Estimated by a model fitted to DFT

Crystal, Functional, Work of separation [J m⁻²]
cubic PbS(110) covered by cubic SrF₂(110), surrogate r2SCAN+rVV10, 0.61
hexagonal Zr₅Al₃C(0001) covered by tetragonal Ni₂B(110), surrogate r2SCAN+rVV10, 4.3